Machine-learning estimates, not calculations

Fm-3m PbSe(111) on Pnma Cd2GeAs4(100) by ML-predicted r2SCAN+rVV10 -> separation work 0.51 J/m2
orthorhombic Pt2Ge3(100)/InSe(0001) (P6_3/mmc) by ML-predicted r2SCAN+rVV10 (remark: this method failed a lab check: work of separation) -> separation work 0.79 J/m2